## NiAl4B2O10 (P21/c)
ML-r²SCAN+U results
remark: without LO-TO splitting
top optical phonon: 1082 cm⁻¹

## CsZnIn2P3 (Ama2)
ML-DFT-r2SCAN results
bulk modulus: 47 GPa

## SbPSeS2 (P21/c)
ML-DFT-HSE06 results
electronic permittivity: 7.1

## largely disordered LuV/a-Al2O3, with 4.5 interfacial O atoms per nm²
ML-DFT-r2SCAN results
remark: a learned potential made the glass; this method failed a lab check
effective work function: 3.2 eV

## crystalline Ba3AlC4/a-ZrO2, with 2 interfacial O atoms per nm²
ML-DFT-r2SCAN results
remark: a learned potential made the glass; this method failed a lab check
effective work function: 3.5 eV

## yttrium orthovanadate (100) with a titanium aluminide (101) overlayer
ML-r²SCAN+rVV10 with HSE06 band edges results
electron barrier: 0.3 eV

## amorphous Si35Mg35Y30 oxide
an ML model of a learned potential results
density: 3.6 g/cm³

## a-Hf0.7Zn0.3O1.7/gallium arsenide interface
ML-r²SCAN with hybrid band edges results
remark: a learned potential made the glass; this method failed a lab check
electron barrier: 1.7 eV

## a-Ga0.45Zr0.31Sn0.16Ge0.08O1.775
ML-DFT-r2SCAN results
remark: a learned potential made the glass
static dielectric constant: 15

## Sc2Ni6Ga (C2/m)
ML-DFT-r2SCAN results
bulk modulus: 160 GPa

## Cs2Nb3Sb3 (P-6m2)
ML-r²SCAN+rVV10 results
shear modulus: 17 GPa

## Sr3RuWSe6N2O7 (P-1), interstitial Se
ML-r²SCAN with HSE06 band edges results
remark: further charges may be stable
transition level above valence band (+1/0): 0.6 eV

## Li2Ru (R-3m), (11-23) surface
ML-DFT-r2SCAN results
work function: 2.9 eV

## zinc telluride (110)/niobium trialuminide interface
ML-DFT-r2SCAN results
interface energy: 1.4 J/m²

## Mo3Se3S5 (P3121)
ML-DFT-r2SCAN results
electronic permittivity by r2SCAN: 10

## ruthenium diboride (110) with a titanium nitride (001) overlayer
ML-r²SCAN+rVV10 results
remark: this method failed a lab check
work of separation: 2.1 J/m²